Machine-learning estimates, not calculations

## Co2Si(100) on a Na3OCl(100) substrate
ML-r²SCAN+rVV10 results
remark: this method failed a lab check: work of separation
work of separation W_sep: 2.14 J/m²

## VNi3(112) on a NbSi2(0001) substrate
ML-r²SCAN+rVV10 results
work of separation W_sep: 5.24 J/m²